# Surrogate-model predictions for real and hypothetical materials (not simulated directly)

[ML-r2SCAN] ZrSn [Pnma]: ω_p = 2.11 eV
[ML-r²SCAN with HSE06 band edges] β-Ga₂O₃(001)–HfGa₃ interface (remark: this method failed a lab check): n-type SBH = 0.08 eV
[ML-r2SCAN] Ba₂Ca₆RhPt [Fm3̄m]: estimated E_gap = 0.00 eV
[ML-r²SCAN with hybrid band edges] a-Ga₀.₆Ta₀.₄O₁.₉/4H-SiC interface (remark: a learned potential made the glass; this method failed a lab check): CBO (insulator relative to the semiconductor) = 0.30 eV
[ML-r²SCAN+rVV10] In₂Se₂S [R3̄m], (0001) surface: IP = 6.55 eV
[ML-r2SCAN] Mn₃CSb [R3̄m], neutral C vacancy, C-rich: formation enthalpy = 0.86 eV
[ML-r2SCAN] Ca6Au5 [Immm]: elastic shear modulus = 18.3 GPa
[ML-r2SCAN] gallium nitride (0001̄)–hafnium interface: interface energy = -3.44 J/m2
[ML-r²SCAN+rVV10 with HSE06 band edges] YMg(110)/sodium iodide (100) contact (remark: this method failed a lab check): n-type SBH = 0.86 eV
[ML-r²SCAN with HSE06 band edges] NdOBr [P4/nmm], interstitial Nd (remark: further charges may be stable; 4f levels left out): (+/0) donor level above the valence band = 4.13 eV
[ML-r2SCAN] RbLaSn(CN₂)₄ [I4̄]: valence-band hole effective mass = 3.6 m0
[an ML model of the study of a defect (r²SCAN, against HSE06's band edges)] AgZn₂BSe₄ [I4̄], interstitial Co atom (remark: further charges may be stable): defect formation energy E_f (E_F at midgap, most favorable chemical potentials) = 2.47 eV